Estimates from a network trained on simulations.

We ran ML-r²SCAN+U on Mo2 Nb1 O18 Sr6 Ta2 W1 (P21/c) (300 K) and found that its lattice contribution to thermal conductivity in the isotopically pure limit is 4.2 W m⁻¹ K⁻¹.
When Se4 Zr5 (Cmmm) is calculated with ML-r²SCAN+rVV10, the modulus of rigidity (G) is 43.4 GPa.